Rough figures, taken from calculations and perturbed at random.

For the complex formed by a Zn vacancy and an interstitial H atom in zinc-blende ZnS (F-43m, No. 216) (remark: the host may rearrange around v_Zn–H_i(+1)), the metastable (+/0) donor level below the conduction band at the approximate HSE06 level of theory is about 2.56 eV.
The approximate r2SCAN result for the most negative segregation energy of Tl in Co at 700 K is about -1.4 eV.
For Be substituting for Ge or Si at the Si0.75Ge0.25/Si(001) heterointerface (1.69×10¹⁴ per cm²) (remark: the alloy is an ordered stand-in), the dopant energy at the interface relative to that in bulk Si0.75Ge0.25 at the approximate HSE06 level of theory is about 0.0 eV.
Evaluating the migration barrier for 3D diffusion for Si migration by the vacancy mechanism in Nb (Im-3m, bcc, on Nb's site, paired with a vacancy of Nb) with approximate r2SCAN gives about 1.5 eV.
